Task: estimate the ML-r²SCAN with HSE06 band edges result for WNi4 on AlGaSb2(001) (remark: this method failed a lab check).
Answer: φ_Bn 0.56 eV

Q: What does ML-r²SCAN+rVV10 give for Pa2PBr3O2 (space group No. 160)?
A: The estimated energy gap is 0.74 eV.

Q: What does ML-r²SCAN give for a-SiO2/(Ga,Gd)O_x/a-HfO2 (Ga:Gd = 50:50 in the interlayer) (remark: a learned potential made the glass; this method failed a lab check; the HfO2 is largely crystalline)?
A: The ΔVt is -0.207 V.

Q: What does ML-r²SCAN give for amorphous Zr0.88Hf0.09P0.03O0.62N0.93 (remark: a learned potential made the glass)?
A: The static relative permittivity ε_r is 29.6.